Rough figures, taken from calculations and perturbed at random.

Within approximate r2SCAN+rVV10 with HSE06 band edges, the VBM of MoS<sub>2</sub> relative to LaOBr for a LaOBr/MoS<sub>2</sub> van der Waals heterostructure (remark: this method failed a lab check: barrier for holes) comes to about 2.04 eV.
Approximate r2SCAN+rVV10 with HSE06 band edges VBM of TeO<sub>2</sub> relative to HfS<sub>2</sub> for a HfS<sub>2</sub>/TeO<sub>2</sub> van der Waals heterostructure (remark: this method failed a lab check: barrier for holes): 0.60 eV.
We report the approximate r2SCAN+rVV10 with HSE06 band edges VBM of MoSSe relative to WTeS for a WTeS/MoSSe van der Waals heterostructure (remark: this method failed a lab check: barrier for holes) as about 0.68 eV.
The VBM of ZrSe<sub>2</sub> relative to LaOCl obtained with approximate r2SCAN+rVV10 with HSE06 band edges for a LaOCl/ZrSe<sub>2</sub> van der Waals heterostructure (remark: this method failed a lab check: barrier for holes) is 1.6 eV.
Method: approximate r2SCAN+rVV10 with HSE06 band edges; property: VBM of Cu<sub>2</sub>WS<sub>4</sub> relative to Bi<sub>2</sub>Te<sub>2</sub>S; structure: a Bi<sub>2</sub>Te<sub>2</sub>S/Cu<sub>2</sub>WS<sub>4</sub> van der Waals heterostructure (remark: this method failed a lab check: barrier for holes); value: -0.8 eV.
Going by approximate r2SCAN+rVV10 with HSE06 band edges, the VBM of antimonene relative to Bi<sub>2</sub>Te<sub>2</sub>Se for Bi2Te2Se on antimonene (remark: unreliable, as it has next to no gap; this method failed a lab check: barrier for holes) should be 0.4 eV.
If approximate r2SCAN+rVV10 with HSE06 band edges is used for a PtTeSe/InSe van der Waals heterostructure (remark: this method failed a lab check: barrier for holes), the resulting VBM of InSe relative to PtTeSe is about -0.6 eV.
We report the approximate r2SCAN+rVV10 with HSE06 band edges VBM of ZrSeS relative to MoSeTe for a MoSeTe/ZrSeS van der Waals heterostructure (remark: unreliable, as it has next to no gap; this method failed a lab check: barrier for holes) as about -1.02 eV.
In this work, the VBM of MoSeTe relative to MoTeSe for a MoTeSe/MoSeTe van der Waals heterostructure (remark: this method failed a lab check: barrier for holes) at the approximate r2SCAN+rVV10 with HSE06 band edges level is 0.9 eV.
Approximate r2SCAN+rVV10 with HSE06 band edges puts the VBM of GaSe relative to WS<sub>2</sub> for a WS<sub>2</sub>/GaSe van der Waals heterostructure (remark: this method failed a lab check: barrier for holes) at -0.20 eV.
